Output of a DFT surrogate for real and hypothetical materials (not simulated directly).

According to ML-r2SCAN meta-GGA, a (10-12)-oriented hexagonal Mg2In2Ru2O9 surface (P-62c, No. 190) has a predicted forbidden gap width at the crystal surface of 0.13 eV.
At the ML-r2SCAN meta-GGA level, a (100)-oriented tetragonal Y3GeN5 surface (I4/mcm, No. 140) shows a predicted forbidden gap width at the crystal surface of 0.88 eV.
According to ML-r2SCAN meta-GGA, a (100)-oriented cubic HfP2O7 surface (Pa-3, No. 205) has a predicted forbidden gap width at the crystal surface of 4.42 eV.
According to ML-r2SCAN meta-GGA, a (100)-oriented tetragonal ordered CuIn0.5Al0.5Te2 surface (I-42m, No. 121) has a predicted forbidden gap width at the crystal surface of 0.42 eV.
At the ML-r2SCAN meta-GGA level, a (010)-oriented triclinic Rb3MnRh2Sn5O16 surface (P-1, No. 2) shows a predicted forbidden gap width at the crystal surface of 1.11 eV.
At the ML-r2SCAN meta-GGA level, the (11-3) surface of La3IrO6 (P21/c) shows a predicted forbidden gap width at the crystal surface of 0.51 eV.
At the ML-r2SCAN meta-GGA level, the (010) surface of Li3VO4 (Pmn21) shows a predicted forbidden gap width at the crystal surface of 4.35 eV.
According to ML-r2SCAN+rVV10, a (010)-oriented orthorhombic MgBeSe2 surface (Pmn2_1, No. 31) has a predicted forbidden gap width at the crystal surface of 3.12 eV.